formula & symmetry & system & theory & remark & result \\
\hline
O15H15BrN4 & P2_1/m & - & ML-r2SCAN+rVV10 & - & hole effective mass 28.9 m_0 \\
CsGeBi & P-62m & - & ML-r2SCAN+D4 & - & ΔHf -0.24 eV atom⁻¹ \\
VAu2/CdZnTe2 (001) contact & - & - & ML-r2SCAN & - & interfacial energy γ 0.70 J m⁻² \\
Bi2Sr2O2S3 & C2/m & neutral Sr vacancy defect, Sr-rich & ML-r2SCAN & - & defect formation enthalpy ΔHf 7.32 eV \\
Zn3Tl6Te4Se8 & Pc & - & ML-r2SCAN+rVV10 & - & ε(0) 24.5 \\
MgS (100) grown on Cu2HgGeS4 (001) & - & - & ML-r2SCAN+rVV10 with HSE06 band edges & - & hole barrier from MgS into Cu2HgGeS4 -1.03 eV \\
β-Ga1.5In0.5O3/β-Al0.5In0.25Ga1.25O3, (001) orientation, at the in-plane lattice constant of β-Ga2O3 & - & - & an ML model of a dielectric-dependent hybrid + SOC & this method failed a lab check & electron barrier from β-In0.5Ga1.5O3 into β-Al0.5In0.25Ga1.25O3 0.53 eV \\
Na2SbAsO6 & R3 & - & ML-r2SCAN+rVV10 & - & bulk modulus K 92 GPa \\
CuTbTe2 & P-42_1m & - & ML-r2SCAN and r2SCAN+rVV10 & - & ion-clamped dielectric constant 10.9 \\
Ti4CuN3 & P6_3/mmc & - & ML-PBEsol & - & ΔHf -1.48 eV atom⁻¹ \\
Cs2LaReN4 & Pmn21 & temperature: 300 & ML-r2SCAN & - & r2SCAN-BTE orientationally averaged lattice thermal conductivity at room temperature in the isotopically pure limit 1.09 W/m·K \\
NiO & Fm-3m & O migration by the vacancy mechanism, charge: -2, path: the easiest & ML-HSE06 on a learned potential's paths & - & migration barrier 2.61 eV \\
Mo2GaC (0001) contact on Na4OI2 (001), coincidence cell 2 & - & - & ML-r2SCAN+rVV10 with HSE06 band edges & this method failed a lab check & n-type Schottky barrier 0.87 eV \\
K3RbO2 & P-3m1 & - & ML-r2SCAN & - & estimated E_gap 2.26 eV \\
Ca2Ni3N2 & Cmce & - & ML-r2SCAN & - & ωp 2.91 eV \\
ScMg15 & P-6m2 & neutral Mg vacancy, Mg-rich & ML-r2SCAN & - & defect formation enthalpy ΔHf 0.65 eV \\